Approximate values from a learned model for real and hypothetical materials (not calculations)

| Crystal | Symmetry | Functional | Predicted smallest same-k valence-to-conduction gap with SOC [eV] |
|---|---|---|---|
| CaSnF₆ | Fm3̄m | ML-hybrid DFT (HSE06) | 8.28 |
| C₃₀H₃₀CoF₆N₆O₂ | P1̄ | ML-r²SCAN+rVV10 | 1.82 |
| AcYO2At | I4mm | ML-DFT (r2SCAN) | 0.82 |
| Cs2LiGaSb2 | Ibam | ML-r²SCAN+rVV10 | 0.79 |
| Ra₄Hf₃Zr₃Pb₂O₁₈ | Pbca | ML-GW (G₀W₀@r²SCAN) | 4.44 |
| Mg₃Bi₁₃SbS₂₅ | P3m1 | ML-r²SCAN+rVV10 | 0.65 |
| RbK₅F₆ | P1̄ | ML-r²SCAN+rVV10 | 6.72 |
| Li₂GaRh₂I₈Cl | P31c | ML-r²SCAN+rVV10 | 0.92 |
| La3ScO6 | R-3 | ML-GW (G₀W₀@r²SCAN) | 6.19 |
| HgSb2O6 | P-31m | ML-hybrid DFT (HSE06) | 2.55 |
| SrYNpO₆ | P3̄1c | ML-DFT (r2SCAN) | 1.18 |
| KSrP | P4/nmm | ML-hybrid DFT (HSE06) | 1.99 |
| ScSb₃O₆ | R3̄m | ML-r²SCAN+rVV10 | 2.94 |
| IrSbS | Pca2₁ | ML-hybrid DFT (HSE06) | 2.28 |
| GaGeAsS | P6̄m2 | ML-hybrid DFT (HSE06) | 1.46 |
| Zn₄ReN₅ | I4 | ML-DFT (r2SCAN) | 1.07 |
| CdZnAsI | R3m | ML-hybrid DFT (HSE06) | 1.31 |
| GeCr₂O₈ | C2/m | ML-hybrid DFT (HSE06) | 3.23 |
| TaVO₅ | Pnma | ML-GW (G₀W₀@r²SCAN) | 4.05 |
| C₂₀H₁₆Pu₂N₄O₈Cu | P1̄ | ML-r²SCAN+rVV10 | 1.30 |
| Fr2TeO2F4 | C2/m | ML-DFT (r2SCAN) | 3.72 |
| Na₉ZnCu₂H₁₅ | P4mm | ML-hybrid DFT (HSE06) | 3.06 |
| Na₄LiSn₂I₅ | P1̄ | ML-hybrid DFT (HSE06) | 1.33 |
| Bi₃Ga₅S₁₂ | C2/m | ML-hybrid DFT (HSE06) | 2.23 |